Surrogate-model predictions

2H-MoS2, Zr occupying one Mo site in the first coordination shell of a vacant S site
functional: ML-estimated HSE06
binding energy (positive if they attract) (Zr_Mo(-2) + v_S(0) + 2 h⁺ → Zr_Mo–v_S(0)): 0.52 eV

zinc-blende CdTe, interstitial C [-2]
functional: estimated r2SCAN
migration barrier: 0.91 eV